Formula, Symmetry, System, Theory, Result
VB2O4, P21/c, -, ML-r2SCAN+U, hole effective mass 17.6 mₑ
Cu2ScAlO4, "P63/mmc, No. 194", -, ML-r2SCAN+rVV10, hole effective mass 3.22 mₑ
KMgIrH6, "P3m1, No. 156", -, ML-DFT-r2SCAN, hole effective mass 12.5 mₑ
SiMo4H2N2O10, "P3m1, No. 156", -, ML-r2SCAN+rVV10, hole effective mass 3.20 mₑ
CsGa2P5O16, "Pc, No. 7", -, ML-DFT-r2SCAN, hole effective mass 12.5 mₑ
Ba2CaCoCr2F14, "C2/c, No. 15", -, ML-r2SCAN+U, hole effective mass 44 mₑ
Sc2MnHfO6, "P21/c, No. 14", -, ML-r2SCAN+U, hole effective mass 9.3 mₑ
KCu3Se2, "P-3m1, No. 164", carriers: holes, "ML-HSE06 with spin-orbit coupling where it matters, averaged at 300 K", HSE06 mean hole effective mass m_h* 0.60 mₑ
Rb3In3As4Se3S9, "P-1, No. 2", -, ML-r2SCAN+rVV10, hole effective mass 3.4 mₑ
NaLiTl2Ru2Cl12, "P1, No. 1", -, ML-r2SCAN+rVV10, hole effective mass 8.2 mₑ
VF5, P21, -, ML-r2SCAN+rVV10, hole effective mass 20.3 mₑ
Cs2AgFeF6, "Fm-3m, No. 225", -, ML-r2SCAN+U, hole effective mass 1.50 mₑ
Ba4As2O, "I4/mmm, No. 139", -, "ML-HSE06 with spin-orbit coupling where it matters, averaged at 300 K, over all directions", HSE06 mean hole effective mass m_h* 0.44 mₑ
RbGdSe2, "R-3m, No. 166", -, ML-r2SCAN+rVV10, hole effective mass 0.82 mₑ
TiAlIn2Cu4O9, "C2/c, No. 15", -, ML-DFT-r2SCAN, hole effective mass 5.8 mₑ
Cs2PtCl4F2, "I4/mmm, No. 139", -, ML-r2SCAN+rVV10, hole effective mass 2.72 mₑ